| Compound | Space group | Functional | Remark | top zone-centre optical mode [cm^-1] |
|---|---|---|---|---|
| orthorhombic AsAlO3 | Pna21 | ML-r²SCANh | without LO-TO splitting | 943 |
| hexagonal RbNiCl3 | P63cm | ML-r²SCAN+U | without LO-TO splitting | 298 |